ML estimates for real and hypothetical materials (not calculations).

Calculations on KPSeS$_2$ (space group Immm) with ML-r²SCAN+rVV10 yield a shear elastic modulus of 7.5 GPa.
With ML-r²SCAN, we obtain for ScSiGe (112) (space group I4/mmm) a carbon adsorption energy calculated with the r²SCAN functional of 2.67 eV.
Calculations on Im-3m K(110) on Fm-3m CaF2(111) with ML-r²SCAN+rVV10 with HSE06 band edges (remark: this method failed a lab check) yield a φ$_{Bn}$ of 1.33 eV.
With ML-r²SCAN+rVV10 with HSE06 band edges, we obtain for palmierite-type Ba$_3$P$_2$O$_8$(0001) on top of tetragonal SnO$_2$(100), lattice match 3 a band offset VBM(Ba$_3$P$_2$O$_8$) − VBM(SnO$_2$) of 2.55 eV.
Calculations on an a-Si$_{0.9}$Mg$_{0.1}$O$_{1.9}$ gate dielectric on Ge with ML-r²SCAN with hybrid band edges (remark: a learned potential made the glass; this method failed a lab check) yield a band offset CBM(Si$_{0.9}$Mg$_{0.1}$O$_{1.9}$) − CBM(Ge) of 4.27 eV.
Calculations on the titanium–barium anti-site defect pair in barium titanium oxide (Ba$_2$TiO$_4$) (space group I4/mmm) (charge: 0) with ML-r²SCAN yield a site-exchange energy for two neighboring atoms of 5.99 eV.
Calculations on amorphous Ga$_{0.2}$Ge$_{0.37}$Sb$_{0.06}$Se$_{0.37}$ with ML-r²SCAN+rVV10 (remark: a learned potential made the glass) yield a density (d) of 5.06 g/cc.
With ML-r²SCANh, we obtain for CaY$_2$Co$_2$Si$_3$O$_{12}$ (space group I4$_1$/acd) (remark: without LO-TO splitting) a top zone-centre optical mode of 996 cm⁻¹.